Rough figures, taken from calculations and perturbed at random.

Based on approximate DFT (r2SCAN), the lowest energy found relative to the nearest-neighbour configuration for defects 3.73 Å apart in charge state +3 for C on Ga's site next to F on N's site in wurtzite GaN (P63mc) is estimated at about 1.6 eV.
Based on approximate hybrid DFT (HSE06), the binding energy Eb (energy released on pairing) for neutral pair from neutral constituents for a W-on-In substitution neighboring an In vacancy in cubic In2O3 is estimated at about 5.38 eV.
The approximate HSE06 + SOC number for the valence-band offset (first layer minus the second layer) of the In0.4375Al0.5625As0.875P0.125/In0.625Al0.375As0.875P0.125 heterojunction, (001) orientation, at the in-plane lattice constant of InP is -0.22 eV.
Note that the approximate hybrid DFT (HSE06) highest solute-jump saddle-point energy Esp for vacancy-assisted diffusion of substitutional Fe on Sc sites in bixbyite Sc2O3 (Ia-3, -3 charge state, unpaired electrons: 5) is about 1.53 eV.
Estimated dopant energy at the interface relative to that in bulk Si0.5Ge0.5 for the oxygen interstitial defect at the interface formed by Si0.5Ge0.5 on the (001) face of germanium (impurity sheet density 0.78×10¹⁴ cm⁻²) (remark: the alloy is an ordered stand-in) (approximate DFT (r2SCAN)): about -0.04 eV.
Evaluating the energy with respect to the main interfacial site when replacing Si in the silicon interior for substitutional As on Ge or Si sites at the Si0.5Ge0.5/Si(001) interface (impurity sheet density 1.69×10¹⁴ cm⁻²) (remark: the alloy is an ordered stand-in) with approximate hybrid DFT (HSE06) gives about 0.04 eV.
Estimated segregation energy normalized by the number of defects for a Σ = 7 (123) CSL boundary in molybdenum with its crowded site vacant in a 2-fold cell (approximate HSE06 (Ansatz, on a learned potential's structure, coarse mesh)): -1.7 eV.
The approximate DFT (r2SCAN) prediction for the binding energy Eb (energy released on pairing) for (F(O)–N(O))[2+] formed from F(O)[+] + N(O)[+] of a F-on-O substitution neighboring a N-on-O substitution in alpha-Al2O3 (R-3c) is -0.7 eV.
The approximate hybrid DFT (HSE06) functional places the transition level ε(0/+) measured from the VBM for a Si-on-Hf substitution neighboring a Ti-on-Hf substitution in ferroelectric orthorhombic HfO2 at 0.49 eV.
In this work, the segregation energy normalized by the number of defects for a (10-11) grain boundary in Ru with O at interstitial sites 1 and 2 at the approximate DFT (r2SCAN) level is about -1.8 eV.
The change in electron Schottky barrier height that approximate HSE06 + SOC assigns to Al for Si in plane 3 (site 1, with 3 Ge and 1 Si as neighbours) at a contact of amorphous Ti0.50(Si,Ge)0.50 on Si0.5Ge0.5, sample 4 is about 0.42 eV.
The entry for the W Σ13(134) GB with interstitial H at site 2 records the approximate r2SCAN (Ansatz, on a learned potential's structure, mesh ang: 45) segregation energy normalized by the number of defects as -0.86 eV.
Turning to a Σ3(112) Cu grain boundary co-doped with S at interstitial position 1 and with O at both interstitial position 2 and the small-volume Cu site, the approximate LDA (VASP, on a learned potential's structure) segregation energy normalized by the number of defects amounts to about -0.6 eV.
Next is the hexagonal Zr(0001)/tetragonal AgYTe2(100) contact (remark: this method failed a lab check: a barrier's change between two metals on one substrate), where approximate r2SCAN+rVV10 with HSE06 band edges puts the φBp at -0.29 eV.
Method: approximate r2SCAN (VASP, relaxed); property: change in electron Schottky barrier height; structure: the Ga_Si point defect with 3 Ti, 3 Ge and 1 Si neighbours in amorphous Ti0.50(Si,Ge)0.50 at its contact with the Si0.5Ge0.5 substrate (site 9 of sample 7); value: about -0.07 eV.
Approximate DFT (r2SCAN) predicts the transition level ε(−/0) measured from the VBM for a Be-on-Ga substitution neighboring a P-on-N substitution in gallium nitride (GaN) (remark: Be_Ga–P_N can rearrange into a lower defect) to be 0.4 eV.
In approximate r2SCAN+rVV10 with HSE06 band edges, the conduction-band offset (top layer minus the bottom layer) associated with monolayer HfSeS stacked on monolayer PdSe2 is about -1.04 eV.
With the approximate r2SCAN (Ansatz, unrelaxed, k points: 4) functional, the segregation energy relative to the bulk for a-Ti0.50Si0.50/Si interface model 26 with As_Si in plane 3 (site 4, 4 Si in the first shell) works out to about -0.43 eV.
